Surrogate-model predictions (not calculations)

ML-r2SCAN meta-GGA gives SiBaInO<sub>x</sub>N<sub>y</sub> glass (Si:Ba:In = 84:14:2, O:N = 37:63) (remark: a learned potential made the glass) a static dielectric constant of 8.9. ML-r2SCAN meta-GGA gives Sn<sub>0.53</sub>Al<sub>0.39</sub>Zn<sub>0.08</sub>O<sub>1.725</sub> glass (remark: a learned potential made the glass) a static dielectric constant of 12.6. ML-r2SCAN meta-GGA predicts that amorphous Si69Al31 oxynitride with 42% N (remark: a learned potential made the glass) has a static dielectric constant of 7.14. ML-r2SCAN meta-GGA gives Ta<sub>0.63</sub>Y<sub>0.32</sub>Ti<sub>0.05</sub>O<sub>2.155</sub> glass (remark: a learned potential made the glass) a static dielectric constant of 19.2. ML-r2SCAN meta-GGA gives Al<sub>0.47</sub>Si<sub>0.29</sub>Mg<sub>0.24</sub>O<sub>1.525</sub> glass (remark: a learned potential made the glass) a static dielectric constant of 7.29. ML-r2SCAN meta-GGA predicts that In<sub>0.39</sub>Ge<sub>0.14</sub>As<sub>0.47</sub> glass (remark: a learned potential made the glass) has a static dielectric constant of 22.4. ML-r2SCAN meta-GGA gives Pb<sub>0.27</sub>Sc<sub>0.1</sub>Se<sub>0.63</sub> glass (remark: a learned potential made the glass) a static dielectric constant of 24.5. ML-r2SCAN meta-GGA gives Zn<sub>0.81</sub>Al<sub>0.19</sub>O<sub>1.095</sub> glass (remark: a learned potential made the glass) a static dielectric constant of 11.2. ML-r2SCAN meta-GGA predicts that amorphous Si43C48N9 at 2.439 g/cm³ (remark: a learned potential made the glass) has a static dielectric constant of 10.8. ML-r2SCAN meta-GGA gives Ti<sub>0.63</sub>Ge<sub>0.28</sub>Zr<sub>0.09</sub>O<sub>2</sub> glass (remark: a learned potential made the glass) a static dielectric constant of 19.3. ML-r2SCAN meta-GGA predicts that La<sub>0.47</sub>Na<sub>0.23</sub>P<sub>0.18</sub>Ba<sub>0.12</sub>O<sub>1.39</sub> glass (remark: a learned potential made the glass) has a static dielectric constant of 16.8. ML-r2SCAN meta-GGA predicts that Si<sub>0.73</sub>B<sub>0.19</sub>Y<sub>0.08</sub>O<sub>1.865</sub> glass (remark: a learned potential made the glass) has a static dielectric constant of 4.53. ML-r2SCAN meta-GGA gives Zr<sub>0.62</sub>Ta<sub>0.29</sub>Ge<sub>0.09</sub>O<sub>2.145</sub> glass (remark: a learned potential made the glass) a static dielectric constant of 20.6. ML-r2SCAN meta-GGA predicts that CaNbO<sub>x</sub>N<sub>y</sub> glass (Ca:Nb = 60:40, O:N = 92:8) (remark: a learned potential made the glass) has a static dielectric constant of 16.7. ML-r2SCAN meta-GGA predicts that ZrHfLaO<sub>x</sub>N<sub>y</sub> glass (Zr:Hf:La = 78:14:8, O:N = 72:28) (remark: a learned potential made the glass) has a static dielectric constant of 26.8. ML-r2SCAN meta-GGA predicts that Si<sub>0.8</sub>Ca<sub>0.1</sub>Zn<sub>0.1</sub>O<sub>1.8</sub> glass (remark: a learned potential made the glass) has a static dielectric constant of 5.22.